# A fitted model's guesses for possibly hypothetical materials (not first-principles results)

ML-r2SCAN run on Y₃SbS (space group No. 63) finished: cohesive energy per atom = 5.1 eV/atom
ML-r²SCAN+rVV10 shifted to the HSE06 gap run on LuAg3Cl6 (space group R-3) finished: ideal PCE at 0.5 μm absorber thickness (direct transitions only) = 0 %
ML-r²SCAN+rVV10 run on TaVTe₃ (space group No. 12) finished: minimum plasma frequency = 0.5 eV
ML-r2SCAN run on Dy4Zn3Al3As9 (space group P-3m1) (remark: 4f moments left out) finished: total magnetic moment per atom = 0.00 μB per atom
ML-r2SCAN run on KNaReH₉ (space group No. 30) finished: electron mass parallel to the c-axis = 3 m0
ML-r2SCAN run on Hf2Au4NbIn (space group P-3m1) finished: Fermi-level density of states = 0.52 per eV per atom
ML-r2SCAN run on Mg₂Sc₁₂Al₉Ga₃₃Ir₁₄ (space group No. 187) finished: lattice vibrational free energy at 1000 K = -387 meV atom⁻¹
ML-r2SCAN run on PdIr₄Zn₃ (space group No. 123) finished: width of the energy range where the principal components of Re ε differ in sign = 0.00 eV
ML-r²SCAN+rVV10 run on RhTa₂Te₄ (space group No. 12) finished: ε2 at 1.25 eV excluding the intraband (Drude) term = 18
ML-r2SCAN run on CdInGaSe₂S₂ (space group No. 5) finished: maximum thin-film energy harvesting figure of merit = 1.0 GPa
ML-r2SCAN run on Mg₅Ga₆Ni₃Pt (space group No. 42) finished: ε2 at 1.25 eV excluding the intraband (Drude) term = 33
ML-r²SCAN+U run on As2P2S3O3F2 (space group Pbcm), at 300 K finished: upper cut-off frequency enclosing 90% of the integrated spectral thermal conductivity κ(ω) = 198 cm^-1
ML-r2SCAN run on Zr₂VRh (space group No. 123) finished: visible light transmittance of a 10 nm film = 23 %
ML-r2SCAN run on Mg₂Ni₂Ag₃Ge₂₀Rh₅ (space group No. 225) finished: reflectance at 450 nm = 56 %
ML-r2SCAN run on Hf3Mg10Sc5Ti6 (space group I4/m) finished: modulus of elasticity in tension = 82 GPa
ML-r²SCAN+U run on Gd₃PbO₆ (space group No. 148) finished: highest long-wavelength LO phonon frequency ωLO = 558 cm^-1